# Output of a DFT surrogate for real and hypothetical materials (not calculations)

Sr6CaSn(BO3)6 in R-3 by ML-r2SCAN+SOC -> r2SCAN gap with the coupling 4.83 eV
Ra3Sr2Zn5P10O35 in P2_1/c by ML-r2SCAN+SOC -> r2SCAN gap with the coupling 5.13 eV